1. trigonal AgGeAsO6 in P312, neutral O vacancy, O-rich: ML-DFT-HSE06 ΔEf 1.65 eV
2. tetragonal TlAs2Te in P4/mmm, neutral Te vacancy, Te-rich: ML-r2SCAN+rVV10 ΔEf 0.48 eV
3. tetragonal Be2Si3Sb2Te in P-4m2, neutral Si vacancy, Si-rich: ML-r2SCAN+rVV10 ΔEf 2.30 eV
4. trigonal Ba3DyH9 in P3m1, neutral Dy vacancy, Dy-rich: ML-DFT-r2SCAN ΔEf 5.46 eV
5. tetragonal TiMgTe in P4/nmm, neutral Te vacancy, Te-rich: ML-DFT-r2SCAN ΔEf 3.32 eV
6. trigonal TiMoAs2 in P-3m1, neutral As vacancy, As-rich: ML-DFT-r2SCAN ΔEf 3.22 eV
7. orthorhombic Ac2Ir2O7 in Pnnm, neutral O vacancy, O-rich: ML-DFT-r2SCAN ΔEf 3.09 eV
8. monoclinic Ca6Te5Se in C2/m, neutral Se vacancy, Se-rich: ML-r2SCAN+rVV10 ΔEf 5.24 eV
9. Y4Nb2In3C3 in C2/c, neutral C vacancy, C-rich: ML-DFT-r2SCAN ΔEf 2.45 eV
10. BaAu2Bi4 in P42/mnm, neutral Ba vacancy, Ba-rich: ML-DFT-r2SCAN ΔEf 3.57 eV
11. MgBeSe2 in R3m, neutral Se vacancy, Se-rich: ML-DFT-r2SCAN ΔEf 4.04 eV
12. BaSi6N8 in P21, neutral N vacancy, N-rich: ML-DFT-r2SCAN ΔEf 4.75 eV
13. monoclinic RbBaTi4Si8O24 in C2/m, neutral O vacancy, O-rich: ML-DFT-r2SCAN ΔEf 5.54 eV
14. orthorhombic Mn2GeO5 in Pnnm, neutral O vacancy, O-rich: ML-DFT-r2SCAN ΔEf 3.21 eV
15. trigonal Zr2I3F21 in P3, neutral Zr vacancy, Zr-rich: ML-DFT-r2SCAN ΔEf 15.72 eV
16. monoclinic K2YPuS4 in P2/m, neutral Y vacancy, Y-rich: ML-DFT-r2SCAN ΔEf 7.78 eV
17. hexagonal Na5AgP2 in P6_3/mmc, neutral Ag vacancy, Ag-rich: ML-r2SCAN+rVV10 ΔEf 1.40 eV
18. Cr2RhIr in Cmmm, neutral Rh vacancy, Rh-rich: ML-DFT-r2SCAN ΔEf 2.68 eV
19. monoclinic Sr3MnGa10O20 in C2/m, neutral O vacancy, O-rich: ML-DFT-r2SCAN ΔEf 3.44 eV
20. monoclinic Cu2NiO3 in C2, neutral O vacancy, O-rich: ML-DFT-r2SCAN ΔEf 2.39 eV
21. KAgZrSeS2 in P21/m, neutral S vacancy, S-rich: ML-DFT-r2SCAN ΔEf 2.09 eV
22. tetragonal Y2Pd4ZnSn3 in P-4m2, neutral Pd vacancy, Pd-rich: ML-DFT-r2SCAN ΔEf 1.18 eV
23. orthorhombic NaV2Ta4O12 in Pmmn, neutral O vacancy, O-rich: ML-DFT-r2SCAN ΔEf 5.92 eV
24. monoclinic Sr2YAg5S6 in C2/m, neutral Ag vacancy, Ag-rich: ML-DFT-r2SCAN ΔEf 0.67 eV